At the ML-r2SCAN with HSE06 band edges level, the GdB2/GaN(000-1) interface (remark: this method failed a lab check; 4f levels left out) shows a Schottky barrier height for electrons of -0.1 eV.

According to ML-r2SCAN with HSE06 band edges, TaB2 on AlGaSb2(110) (remark: this method failed a lab check) has a Schottky barrier height for electrons of 0.3 eV.